Machine-learning estimates, not calculations

| Compound | Symmetry | System | Theory | Result |
|---|---|---|---|---|
| tetragonal tin monoxide | - | C_i–Ge_Sn pair | surrogate HSE | association energy for EF at the VBM (positive = bound) 0.47 eV |
| rutile germanium dioxide | P42/mnm | vacancy-mediated Be diffusion on the Ge sublattice, q = -6 | estimated r²SCAN | migration barrier 2.01 eV |
| monoclinic HfO2 | P21/c | Br on O's site next to a vacancy of O | ML-estimated HSE | association energy for (Br_O–V_O)′′ from Br_O′ + V_O′ (positive = bound) 0.96 eV |
| α-quartz SiO2 | P3221 | B on Si's site next to Zn on Si's site | ML-predicted HSE | association energy for (B_Si–Zn_Si)^{×} from B_Si^{×} + Zn_Si^{×} (positive = bound) 1.55 eV |